Rough figures, taken from calculations and perturbed at random.

Result for Te substituting for Ge or Si at the Ge/Si(001) heterointerface (1.69×10¹⁴/cm²), approximate HSE06 level, impurity energy at the interface relative to the Ge interior: about -0.1 eV.
[approximate r2SCAN] The segregation energy from bulk Si0.5Ge0.5 for substitutional Mg on Ge or Si sites at the Si0.5Ge0.5/Si(001) interface (1.69×10¹⁴/cm²) (remark: the alloy is an ordered stand-in) is about 0.06 eV.
The entry for B substituting for Ge or Si at the Ge/Si(001) heterointerface (1.69×10¹⁴/cm²) records the approximate HSE06 impurity energy at the interface relative to the Si interior as about -0.45 eV.
Based on approximate r2SCAN, the segregation energy from bulk In0.25Ga0.75N for substitutional Zn on the Ga or In site at the In0.25Ga0.75N/GaN(0001) heterointerface (2.85×10¹⁴/cm²) is estimated at about 0.06 eV.
Approximate r2SCAN predicts the segregation energy from bulk Al0.25Ga0.75As for Be in place of Al or Ga at the interface of Al0.25Ga0.75As on GaAs(001) (1.56×10¹⁴ per cm²) to be about -0.1 eV.
The predicted segregation energy from bulk GaP for Li as an interstitial at the interface of GaP on Si(001) (1.69×10¹⁴ per cm²), using approximate r2SCAN, is about -0.4 eV.
When Sn substituting for Ge or Si at the Ge/Si(110) heterointerface (1.59×10¹⁴/cm²) is treated with approximate r2SCAN, the impurity energy at the interface relative to the Si interior is about 0.0 eV.
Checked the approximate HSE06 impurity energy at the interface relative to the Si interior for Sn in place of Ge or Si at the interface of Si on Si0.75Ge0.25(001) (1.66×10¹⁴ per cm²) (remark: the alloy is an ordered stand-in) and got about -0.04 eV.
Note that the approximate r2SCAN segregation energy from bulk In0.5Ga0.5As for substitutional C on the As or P site at the In0.5Ga0.5As/InP(001) heterointerface (1.43×10¹⁴/cm²) is 0.04 eV.
As for substitutional Sb on the As or P site at the In0.5Al0.5As/InP(001) heterointerface (0.72×10¹⁴/cm²), the segregation energy from bulk InP with approximate r2SCAN comes out at 0.01 eV.
For Li as an interstitial at the interface of Si0.5Ge0.5 on Ge(001) (1.55×10¹⁴ per cm²) (remark: the alloy is an ordered stand-in), we find the approximate HSE06 segregation energy from bulk Si0.5Ge0.5 to be 0.12 eV.
